Estimated by a model fitted to DFT

Within ML-estimated r²SCAN+rVV10, orthorhombic SrCaGe(100) on a cubic GaN(110) substrate is found to have a work of separation of 1.53 J/m². P-3m1 Ag2F(01-11) on F-43m AlSb(110) was studied in ML-estimated r²SCAN+rVV10 (remark: this method failed a lab check: work of separation), where its work of separation equals 1.77 J/m². cubic BaSe(100) on a rhombohedral MgAl₂Se₄(0001) substrate was studied in ML-estimated r²SCAN+rVV10, where its work of separation equals 0.27 J/m². Within ML-estimated r²SCAN+rVV10, tetragonal Sr₂ZnN₂(001) on a rhombohedral KHoS₂(101̄1) substrate is found to have a work of separation of 0.59 J/m².